β-Al1.25In0.25Ga0.5O3–β-Al1.25Ga0.75O3 heterointerface, (001) orientation, at the in-plane lattice constant of β-Ga2O3 | an ML model of a dielectric-dependent hybrid with spin–orbit coupling (remark: this method failed a lab check) | electron barrier from the first layer into the second: 0.43 eV
Na0.5K0.5NbO3/Ba0.5Sr0.5TiO3 on PbSnO3(001) | an ML model of a dielectric-dependent hybrid with spin–orbit coupling (remark: this method failed a lab check) | electron barrier from the first layer into the second: 0.36 eV
NaTa0.75Nb0.25O3–PbZr0.75Sn0.25O3 heterointerface, (001) orientation, at the in-plane lattice constant of LaScO3 | an ML model of a dielectric-dependent hybrid with spin–orbit coupling (remark: this method failed a lab check) | electron barrier from the first layer into the second: 0.37 eV
β-Al0.25In0.5Ga1.25O3–β-Al1.25In0.25Ga0.5O3 heterointerface, (001) orientation, at the in-plane lattice constant of β-Ga2O3 | an ML model of a dielectric-dependent hybrid with spin–orbit coupling (remark: this method failed a lab check) | electron barrier from the first layer into the second: 0.85 eV
β-Al1.25In0.25Ga0.5O3–β-AlIn0.25Ga0.75O3 heterointerface, (010) orientation, at the in-plane lattice constant of β-Ga2O3 | an ML model of a dielectric-dependent hybrid with spin–orbit coupling (remark: this method failed a lab check) | electron barrier from the first layer into the second: -0.13 eV
β-In0.5Ga1.5O3–β-Al1.25In0.25Ga0.5O3 heterointerface, (−201) orientation, at the in-plane lattice constant of β-Al0.25Ga1.75O3 | an ML model of a dielectric-dependent hybrid with spin–orbit coupling (remark: this method failed a lab check) | electron barrier from the first layer into the second: 0.96 eV
β-Al0.5In0.5GaO3/β-Al0.75In0.25GaO3 on β-Al0.75Ga1.25O3(010) | an ML model of a dielectric-dependent hybrid with spin–orbit coupling (remark: this method failed a lab check) | electron barrier from the first layer into the second: 0.70 eV
β-In0.25Ga1.75O3–β-AlIn0.5Ga0.5O3 heterointerface, (001) orientation, at the in-plane lattice constant of β-AlIn0.25Ga0.75O3 | an ML model of a dielectric-dependent hybrid with spin–orbit coupling (remark: this method failed a lab check) | electron barrier from the first layer into the second: 0.28 eV
BaSnO3–SrHfO3 heterointerface, (001) orientation, at the in-plane lattice constant of Ba0.5Ca0.5Hf0.75Ge0.25O3 | an ML model of a dielectric-dependent hybrid with spin–orbit coupling (remark: this method failed a lab check) | electron barrier from the first layer into the second: 3.11 eV
β-Al0.75In0.5Ga0.75O3–β-Al0.5Ga1.5O3 heterointerface, (001) orientation, at the in-plane lattice constant of β-AlGaO3 | an ML model of a dielectric-dependent hybrid with spin–orbit coupling (remark: this method failed a lab check) | electron barrier from the first layer into the second: 0.48 eV
BiAl0.5Lu0.5O3–CaTiO3 heterointerface, (001) orientation, at the in-plane lattice constant of SrTiO3 | an ML model of a dielectric-dependent hybrid with spin–orbit coupling (remark: this method failed a lab check) | electron barrier from the first layer into the second: -0.26 eV
KTaO3–LaScO3 heterointerface, (001) orientation, at the in-plane lattice constant of SrTiO3 | an ML model of a dielectric-dependent hybrid with spin–orbit coupling (remark: this method failed a lab check) | electron barrier from the first layer into the second: 2.69 eV
KNbO3/SrTi0.75Ge0.25O3 on Ba0.5Pb0.5TiO3(001) | an ML model of a dielectric-dependent hybrid with spin–orbit coupling (remark: this method failed a lab check) | electron barrier from the first layer into the second: 0.78 eV
β-Al0.5In0.25Ga1.25O3–β-Al1.5Ga0.5O3 heterointerface, (010) orientation, at the in-plane lattice constant of β-Al0.5In0.25Ga1.25O3 | an ML model of a dielectric-dependent hybrid with spin–orbit coupling (remark: this method failed a lab check) | electron barrier from the first layer into the second: 1.21 eV
β-Al0.75Ga1.25O3–β-Al0.5In0.25Ga1.25O3 heterointerface, (−201) orientation, at the in-plane lattice constant of β-Ga2O3 | an ML model of a dielectric-dependent hybrid with spin–orbit coupling (remark: this method failed a lab check) | electron barrier from the first layer into the second: -0.30 eV
Sr0.5Pb0.5TiO3–YAl0.25In0.75O3 heterointerface, (001) orientation, at the in-plane lattice constant of Ca0.5Pb0.5Zr0.5Ge0.5O3 | an ML model of a dielectric-dependent hybrid with spin–orbit coupling (remark: this method failed a lab check) | electron barrier from the first layer into the second: 1.82 eV
NaNbO3/PbHf0.5Ge0.5O3 on Sr0.5Pb0.5Hf0.25Sn0.75O3(001) | an ML model of a dielectric-dependent hybrid with spin–orbit coupling (remark: this method failed a lab check) | electron barrier from the first layer into the second: 0.86 eV
β-Al0.75Ga1.25O3–β-Al0.75In0.5Ga0.75O3 heterointerface, (010) orientation, at the in-plane lattice constant of β-Al0.5In0.25Ga1.25O3 | an ML model of a dielectric-dependent hybrid with spin–orbit coupling (remark: this method failed a lab check) | electron barrier from the first layer into the second: -0.77 eV
LaInO3–BiScO3 heterointerface, (001) orientation, at the in-plane lattice constant of KTa0.25Nb0.75O3 | an ML model of a dielectric-dependent hybrid with spin–orbit coupling (remark: this method failed a lab check) | electron barrier from the first layer into the second: -0.71 eV
KTaO3–SrSnO3 heterointerface, (001) orientation, at the in-plane lattice constant of SrTiO3 | an ML model of a dielectric-dependent hybrid with spin–orbit coupling (remark: this method failed a lab check) | electron barrier from the first layer into the second: 0.48 eV
BaSnO3–Ba0.5Sr0.5ZrO3 heterointerface, (001) orientation, at the in-plane lattice constant of LaInO3 | an ML model of a dielectric-dependent hybrid with spin–orbit coupling (remark: this method failed a lab check) | electron barrier from the first layer into the second: 2.61 eV
KNbO3–Ba0.5Sr0.5Zr0.75Sn0.25O3 heterointerface, (001) orientation, at the in-plane lattice constant of PrScO3 | an ML model of a dielectric-dependent hybrid with spin–orbit coupling (remark: this method failed a lab check) | electron barrier from the first layer into the second: 2.71 eV
LaAl0.75Sc0.25O3–PbTiO3 heterointerface, (001) orientation, at the in-plane lattice constant of LaAlO3 | an ML model of a dielectric-dependent hybrid with spin–orbit coupling (remark: this method failed a lab check) | electron barrier from the first layer into the second: -2.34 eV
Ba0.5Sr0.5ZrO3/NaTaO3 on KTaO3(001) | an ML model of a dielectric-dependent hybrid with spin–orbit coupling (remark: this method failed a lab check) | electron barrier from the first layer into the second: -1.21 eV
β-Al1.25In0.5Ga0.25O3–β-In0.25Ga1.75O3 heterointerface, (010) orientation, at the in-plane lattice constant of β-Al0.25In0.25Ga1.5O3 | an ML model of a dielectric-dependent hybrid with spin–orbit coupling (remark: this method failed a lab check) | electron barrier from the first layer into the second: -0.63 eV
SrHfO3–KNbO3 heterointerface, (001) orientation, at the in-plane lattice constant of PbZr0.25Ge0.75O3 | an ML model of a dielectric-dependent hybrid with spin–orbit coupling (remark: this method failed a lab check) | electron barrier from the first layer into the second: -3.11 eV
Ca0.5Pb0.5Zr0.5Hf0.5O3–PbTiO3 heterointerface, (001) orientation, at the in-plane lattice constant of BiAl0.5Sc0.5O3 | an ML model of a dielectric-dependent hybrid with spin–orbit coupling (remark: this method failed a lab check) | electron barrier from the first layer into the second: -2.01 eV
β-Al0.5In0.5GaO3–β-Al0.75In0.25GaO3 heterointerface, (001) orientation, at the in-plane lattice constant of β-Al1.25In0.5Ga0.25O3 | an ML model of a dielectric-dependent hybrid with spin–orbit coupling (remark: this method failed a lab check) | electron barrier from the first layer into the second: 0.45 eV
PbZr0.25Ti0.75O3–PbHfO3 heterointerface, (001) orientation, at the in-plane lattice constant of PrScO3 | an ML model of a dielectric-dependent hybrid with spin–orbit coupling (remark: this method failed a lab check) | electron barrier from the first layer into the second: 0.78 eV
β-In0.5Ga1.5O3/β-Al0.5Ga1.5O3 on β-In0.25Ga1.75O3(010) | an ML model of a dielectric-dependent hybrid with spin–orbit coupling (remark: this method failed a lab check) | electron barrier from the first layer into the second: 0.84 eV
Ba0.5Pb0.5HfO3–K0.5Na0.5SbO3 heterointerface, (001) orientation, at the in-plane lattice constant of Ca0.5Pb0.5SnO3 | an ML model of a dielectric-dependent hybrid with spin–orbit coupling (remark: this method failed a lab check) | electron barrier from the first layer into the second: -3.01 eV
YInO3–KTa0.75Nb0.25O3 heterointerface, (001) orientation, at the in-plane lattice constant of PrScO3 | an ML model of a dielectric-dependent hybrid with spin–orbit coupling (remark: this method failed a lab check) | electron barrier from the first layer into the second: -1.46 eV